Estimates, from a fitted model

For each compound: ML-estimated indentation hardness [GPa]; ML-estimated bulk modulus [GPa]; ML-estimated thermal conductivity k [W/(m K)]; ML-estimated Debye characteristic temperature [K]; ML-estimated enthalpy of formation from the elements [eV atom⁻¹]
Tm$_{0.8}$Y$_{0.2}$H$_{1.88}$ | 4.2, 88, 40.9, 397, -0.75
DyAs$_{5}$O$_{14}$ | 5.9, 65, 3.11, 383, -1.79
Li$_{0.01}$Na$_{7.99}$ZrO$_{6}$ | 2.6, 61, 3.58, 495, -2.07
Au0.006Cu0.024As1.94Te2.94 | 1.4, 32.5, 1.04, 179, -0.05
Ta0.14V0.86C | 32, 294, 25.2, 843, -0.57
MnW2Si | 13, 272, 17.2, 391, -0.19
Ag$_{3}$SbS$_{4}$ | 1.2, 41.0, 0.487, 180, -0.17
VYCs$_{2}$O$_{7}$ | 2.8, 38.1, 1.25, 242, -2.29
MgErAgTe3 | 1.6, 40.3, 0.78, 180, -1.01
Co$_{3}$Zr | 5.4, 165, 24.4, 343, -0.29
Si$_{4}$W | 13, 183, 23.9, 608, -0.22
ZrTiV [#229] | 3.0, 102, 13.2, 234, -0.03
TeTiSr | 2.6, 45.2, 2.13, 219, -1.10
MgGe$_{2}$ | 3.1, 54, 10.7, 302, -0.12
Ag$_{14}$Nb$_{2}$Ba$_{2}$As$_{2}$S$_{17}$ | 1.5, 41.2, 0.273, 187, -0.56
Ti$_{0.43}$Ta$_{0.57}$C [#225] | 32, 302, 39.1, 686, -0.90
Ni$_{0.3}$Pd$_{0.1}$Fe$_{0.4}$Cr$_{0.2}$ | 2.0, 159, 23.8, 401, -0.05
Ta4GeO11 | 9, 183, 2.39, 374, -2.87
AlPZn₃ | 4.1, 70, 4.45, 333, -0.25
CuSb | 2.5, 71, 36.8, 241, -0.03
RhB$_{2}$ | 17, 260, 49.4, 593, -0.26
Zr$_{0.95}$Ti$_{0.05}$Fe$_{2}$ | 9, 148, 15.4, 431, -0.26
Ti$_{0.8}$W$_{0.2}$N$_{0.94}$ [#221] | 21, 307, 27.5, 657, -1.49
Ge$_{0.74}$Sn$_{0.26}$O$_{2}$ | 15, 227, 27.5, 657, -1.97